Estimates, from a fitted model

For each compound: ML-estimated high-frequency dielectric constant; ML-estimated band gap [eV]; ML-estimated formation enthalpy [eV/atom]; ML-estimated mean atomic volume [Å³]; ML-estimated bulk modulus [GPa]
Sr3Yb4O9 = 3.69 4.4 -3.53 14.79 120
B0.64In0.13Ga0.046Al0.184N = 4.36 4.4 -1.04 9.42 190
NaBr0.9I0.1 = 2.66 6.4 -1.81 27.7 20
AlCu0.96Ag0.04Se2 = 6.0 2.7 -0.78 21.6 73
Al0.9In0.1N = 4.34 5.0 -1.47 10.90 190
ErNbO4 = 4.57 5.0 -3.46 12.15 180
KScSn2O4 = 4.84 2.6 -2.26 17.31 50
Mg0.85Fe0.15O = 3.25 3.6 -2.83 9.56 160
PH5 = 2.48 8.1 0.05 12.37 3.6
GeV4O8 = 5.9 0.9 -2.44 10.31 190
ZrTe0.25Se2.75 = 9.9 1.0 -1.25 24.5 41
MnGaF5 = 2.07 6.5 -2.94 12.71 78
ZnGeSeO6 = 3.61 4.2 -1.38 10.52 140
Bi1.96Tb0.04S3 = 13.2 1.2 -0.34 25.1 38
Gd2CuS4 = 7.8 1.6 -1.79 20.7 75
PrH3 (No. 62) = 8.0 2.2 -0.60 10.89 74
YMg3As3 (No. 194) = 8.9 1.2 -1.01 23.3 55
Cr2GeS4 (No. 121) = 10.9 1.0 -0.71 17.88 65
Cd0.91Be0.09As2 = 11.3 1.1 -0.09 24.8 48
C3N = 4.16 2.8 0.19 11.20 40
CaGaAsO = 7.1 2.1 -1.78 19.03 70
InN0.9P0.1 = 7.5 0.8 -0.11 16.24 120
SrSnS3 = 6.8 1.7 -1.32 23.0 59
NaGaS2 = 4.25 3.6 -1.18 22.3 36